These calculated values have been blurred a little, so none is exact

{"compound": "monoclinic HfO2", "space_group": "P21/c", "system": "Ba on Hf's site next to La on Hf's site", "method": "approximate HSE06 hybrid DFT", "remark": "the host may rearrange around Ba_Hf–La_Hf(0); the host may rearrange around Ba_Hf–La_Hf(-1)", "(0/−) CTL above the VBM [eV]": 0.47}